These calculated values have been blurred a little, so none is exact

Crystal, Space group, Case, Method, Remark, Result
wurtzite gallium(III) nitride, -, complex of a Mn dopant on a Ga site and an O dopant on a N site (MnGa–ON), approximate DFT-HSE06, -, "binding energy for p-type limit, E_F = E_v (energy cost of separating the pair) -0.83 eV"
alpha-Al2O3, R-3c, Zr on Al's site, approximate DFT-HSE06, -, trap level E_t − E_v (0/1-) 7.42 eV
lanthana, "P-3m1, No. 164", "vacancy-assisted diffusion of substitutional C on O sites, hexagonal, neutral", approximate DFT-HSE06, -, 2D migration barrier in the (0 0 1) plane 1.01 eV
silicon nitride, "P63/m, No. 176", "interstitial Ti diffusion, β-phase, +2 charge state, unpaired electrons: 2", approximate DFT-r2SCAN, -, migration energy barrier along the [0 0 1] direction 0.51 eV
β-Ga2O3, C2/m, Li on Ga's site next to N on O's site, approximate DFT-HSE06, -, trap depth E_c − E_t (0/2-) 1.2 eV
silicon-I, -, complex of substitutional Ga and substitutional Se (GaSi–SeSi), approximate DFT-HSE06, at or just beyond a band edge in HSE06, trap level E_t − E_v (0/1-) 1.03 eV
wurtzite zinc(II) oxide, -, complex of an In dopant on a Zn site and the O vacancy (InZn–VO), approximate DFT-HSE06, -, binding energy for neutral pair from neutral constituents (energy cost of separating the pair) 0.61 eV
h-boron nitride, -, complex of a N-on-B antisite defect and an O dopant on a N site (NB–ON), approximate DFT-HSE06, -, trap level E_t − E_v (1+/0) 2.49 eV
alpha-quartz SiO2, P3221, C on O's site next to interstitial H, approximate DFT-HSE06, -, binding energy for C_{O}[1-] + H_{i}[1+] → (C_{O}-H_{i})[0] (energy cost of separating the pair) 3.93 eV
cubic yttria, "Ia-3, No. 206", complex of a Ge dopant on an Y site and the Y vacancy (GeY–VY), approximate DFT-HSE06, Ge_Y–v_Y(+2) can rearrange into a lower defect; the host may rearrange around Ge_Y–v_Y(+2); a lower state of Ge_Y–v_Y(+2) may be missing; the host may rearrange around Ge_Y–v_Y(+1), trap level E_t − E_v (2+/1+) 0.78 eV
zincblende zinc telluride, -, complex of a N dopant on a Te site and the Zn vacancy (NTe–VZn), approximate DFT-HSE06, N_Te–v_Zn can rearrange into a lower defect, trap level E_t − E_v (0/1-) 0.89 eV
HZO, "Pc, No. 7", "complex of a F dopant on an O site and a Sr dopant on a Hf site (FO–SrHf), ordered alloy structure", approximate DFT-HSE06, the host may rearrange around F_O–Sr_Hf(+2); the host may rearrange around Sr_Hf(+2), binding energy for Fermi level at the host's own trapped hole's level (energy cost of separating the pair) 0.41 eV